This document contains no calculations or measurements, only machine-learned estimates of what each named method would give. Some random noise has been added.

System: an extra Cu atom between lattice sites bound to a vacancy whose nearest neighbours include three S in Si (Fd-3m); functional: estimated HSE06; attachment energy (one extra neutral interstitial joining a neutral cluster, positive if bound): 1.84 eV.
The estimated r2SCAN energy of segregation (dopant at the optimal interface site minus dopant in the semiconductor) for In at a site normally held by Si at the buried interface of LaB6-covered Si(111) (remark: an idealized interface) is about -1.58 eV.
Checked the estimated r2SCAN interfacial work of separation (both surfaces relaxed, impurity retained by the one that binds it more strongly) for Pd(001) in contact with InTaO4(-111) (wolframite structure) across an interface containing a sheet density of 8.4e14 Mg atoms per cm² (remark: not checked against measurements) and got about 1.70 J/m².
Next is the complex formed when Mn at an interstitial site joins a vacancy whose nearest neighbours include three Sb in germanium (remark: all defects neutral), where estimated HSE06 puts the interstitial-to-cluster binding energy at about 2.3 eV.
For the Sb(0001)/B-ended aluminium diboride-type ScB2(11-21) interface after the addition of F at an areal density of 11.5 nm^-2 (remark: not checked against measurements), the work of separation (relaxed separated slabs minus the joined interface, per unit area, with the impurity on its preferred side) expected from estimated r2SCAN is 0.1 J/m2.
In the case of Re2P on Si(001) with interstitial Al at the interface (remark: an idealized interface), the segregation energy (best interface site versus semiconductor bulk, negative values favour pile-up) from estimated r2SCAN is -2.6 eV.
